Neural-network predictions for real and hypothetical materials

Crystal, Symmetry, System, Functional, Result
CaSc2Zn2, "Cmcm, #63", -, ML-DFT-r2SCAN, cohesive energy 2.83 eV/atom
Zn2MoO4(SnO3), "P21, #4", evaluated at temperature T = 300 K, ML-DFT-r2SCAN, frequency below which heat is carried (50%) 45.5 cm-1